monoclinic W₂YLaC₃(001) surface (Cm); ML-RPBE; E_ads of OH (RPBE): -2.14 eV